Machine-learning estimates, not calculations

anatase (titania), Al_Ti-Si_Ti complex
functional: ML-DFT-HSE06
complex binding energy for EF at the CBM (positive = bound): 0.19 eV

2H-molybdenum disulphide (space group #194), B_Mo-Naᵢ complex
functional: ML-estimated DFT-HSE06
complex binding energy for EF at midgap (positive = bound): 1.2 eV

3C-silicon carbide, B_Si-Be_Si complex
functional: surrogate DFT-HSE06
complex binding energy for EF at the CBM (positive = bound): -1.04 eV

θ-Al2O3 (space group C2/m), Cd on Al's site next to N on O's site
functional: estimated DFT-HSE06
complex binding energy for (Cd_Al–N_O)⁴⁺ from Cd_Al⁺ + N_O³⁺ (positive = bound): 1.6 eV

β-gallium(III) oxide, Nᵢ-Oᵢ complex
functional: estimated DFT-HSE06
complex binding energy for (Nᵢ–Oᵢ)⁺ from Nᵢ⁺ + Oᵢ⁰ (positive = bound): 0.79 eV

m-hafnia, Mo_Hf-Si_Hf complex
functional: estimated DFT-HSE06
complex binding energy for (Mo_Hf–Si_Hf)²⁻ from Mo_Hf⁻ + Si_Hf⁻ (positive = bound): 0 eV

cubic boron arsenide (space group #216), Cl_As-P_B complex
functional: surrogate DFT-HSE06
complex binding energy for (Cl_As–P_B)⁰ from Cl_As⁰ + P_B⁰ (positive = bound): 1.48 eV

zinc-blende boron nitride, C_N-Kᵢ complex
functional: surrogate DFT-HSE06
complex binding energy for (C_N–Kᵢ)⁺ from C_N⁰ + Kᵢ⁺ (positive = bound): 0.43 eV

cubic diamond (carbon), Ge_C-Liᵢ complex
functional: ML-DFT-HSE06
complex binding energy for EF at midgap (positive = bound): 0.27 eV

diamond cubic silicon (space group #227), Coᵢ-Coᵢ complex
functional: ML-estimated DFT-HSE06
complex binding energy for (Coᵢ–Coᵢ)⁺ from Coᵢ⁰ + Coᵢ⁺ (positive = bound): 0.2 eV

wurtzite GaN (space group P63mc), W on Ga's site next to interstitial Li
functional: ML-DFT-HSE06
complex binding energy for (W_Ga–Liᵢ)⁴⁺ from W_Ga³⁺ + Liᵢ⁺ (positive = bound): -1.36 eV

monoclinic HZO (HfZrO₄) (space group #7), Fe_Hf-In_Hf complex, chemically ordered alloy
functional: estimated DFT-HSE06
complex binding energy for (Fe_Hf–In_Hf)⁴⁻ from Fe_Hf³⁻ + In_Hf⁻ (positive = bound): -0.32 eV

periclase (magnesia), F_O-Y_Mg complex
functional: ML-predicted DFT-HSE06
complex binding energy for neutral defects (positive = bound): 0.78 eV

quartz (silicon dioxide) (space group #154), Se_O-Naᵢ complex
functional: estimated DFT-HSE06
complex binding energy for neutral defects (positive = bound): 0.51 eV

zircon-type hafnium orthosilicate, C_Si-In_Hf complex
functional: surrogate DFT-HSE06
complex binding energy for (C_Si–In_Hf)³⁻ from C_Si²⁻ + In_Hf⁻ (positive = bound): -0.36 eV

alpha-quartz germania (space group #152), Cl_O-Sr_Ge complex
functional: ML-predicted DFT-HSE06
complex binding energy for (Cl_O–Sr_Ge)²⁺ from Cl_O⁺ + Sr_Ge⁺ (positive = bound): 1.04 eV

zinc-blende aluminum arsenide (space group #216), Ge_Al-Niᵢ complex
functional: ML-estimated DFT-HSE06
complex binding energy for EF at the CBM (positive = bound): 0.08 eV

Si2N2O (space group Cmc21), P on O's site next to interstitial K
functional: ML-predicted DFT-HSE06
complex binding energy for neutral defects (positive = bound): 4.66 eV

2H-tungsten diselenide, Mg_W-Liᵢ complex
functional: surrogate DFT-HSE06
complex binding energy for (Mg_W–Liᵢ)⁻ from Mg_W²⁻ + Liᵢ⁺ (positive = bound): 1.01 eV

monoclinic IGZO (InGaZnO₄) (space group #10), Ca_Ga-V_Zn complex, chemically ordered alloy
functional: ML-estimated DFT-HSE06
complex binding energy for neutral defects (positive = bound): 1.85 eV

bixbyite In2O3 (space group Ia-3), Na on In's site next to Y on In's site
functional: ML-predicted DFT-HSE06
complex binding energy for (Na_In–Y_In)⁰ from Na_In⁰ + Y_In⁰ (positive = bound): 0.22 eV

2H-aluminum nitride, Ge_Al-Kᵢ complex
functional: ML-predicted DFT-HSE06
complex binding energy for (Ge_Al–Kᵢ)²⁺ from Ge_Al⁺ + Kᵢ⁺ (positive = bound): -0.52 eV

ceria (cerium dioxide), Ta_Ce-Naᵢ complex
functional: surrogate DFT-HSE06
complex binding energy for (Ta_Ce–Naᵢ)⁰ from Ta_Ce⁻ + Naᵢ⁺ (positive = bound): 0.51 eV

2H-tungsten disulphide, Nb_W-Feᵢ complex
functional: ML-predicted DFT-HSE06
complex binding energy for EF at the CBM (positive = bound): 0.33 eV

cubic copper(I) oxide (Cu₂O) (space group #224), Fe_Cu-Mo_Cu complex
functional: ML-DFT-HSE06
complex binding energy for (Fe_Cu–Mo_Cu)²⁺ from Fe_Cu⁺ + Mo_Cu⁺ (positive = bound): -0.37 eV

zircon-type ZrSiO₄, Cu_Si-Se_O complex
functional: estimated DFT-HSE06
complex binding energy for (Cu_Si–Se_O)³⁻ from Cu_Si³⁻ + Se_O⁰ (positive = bound): 0.72 eV

diamond-cubic germanium, In_Ge-Feᵢ complex
functional: surrogate DFT-HSE06
complex binding energy for (In_Ge–Feᵢ)⁺ from In_Ge⁻ + Feᵢ⁺ + h⁺ (positive = bound): 0.47 eV

cubic gallium(III) arsenide, Beᵢ-Kᵢ complex
functional: ML-DFT-HSE06
complex binding energy for EF at the CBM (positive = bound): 0.32 eV

baddeleyite (zirconium dioxide), P_Zr-Ti_Zr complex
functional: estimated DFT-HSE06
complex binding energy for (P_Zr–Ti_Zr)⁺ from P_Zr⁺ + Ti_Zr⁰ (positive = bound): 0.4 eV